Rough figures, taken from calculations and perturbed at random

## o-hafnia (Pca21), nitrogen–lanthanum complex (N_O–La_Hf)
approximate DFT-HSE06 results
remark: La_Hf–N_O(+4) has rearranged away from the named sites; La_Hf–N_O(+4) may not be converged
(4+/2+) transition level above the valence band: 1.35 eV

## β-Ga2O3 (C2/m), Be on Ga's site next to Ti on Ga's site
approximate DFT-HSE06 results
(0/−) acceptor level above the valence band: 4.36 eV

## 4H-silicon carbide (P63mc), sulfur–nitrogen complex (S_C–N_C)
approximate DFT-HSE06 results
(2+/+) double donor level above the valence band: 2.24 eV

## wurtzite GaN (P63mc), Mn on Ga's site next to O on N's site
approximate DFT-HSE06 results
(2+/+) double donor level above the valence band: 0.6 eV

## alpha-aluminum oxide, yttrium–carbon complex (Y_Al–C_O)
approximate DFT-HSE06 results
(+/0) donor level above the valence band: 2.82 eV

## quartz (silicon dioxide) (P3221), copper–magnesium complex (Cu_i–Mg_Si)
approximate DFT-HSE06 results
remark: Mg_Si–Cu_i(+1) can rearrange into a lower defect; Mg_Si–Cu_i(0) can rearrange into a lower defect; Mg_Si–Cu_i can rearrange into a lower defect
(+/0) donor level above the valence band: 1 eV

## sinoite (disilicon dinitride oxide), vacancy–carbon complex (Vac_O–C_N)
approximate DFT-HSE06 results
remark: at or just beyond a band edge in HSE06
(2−/3−) triple acceptor level above the valence band: 7.02 eV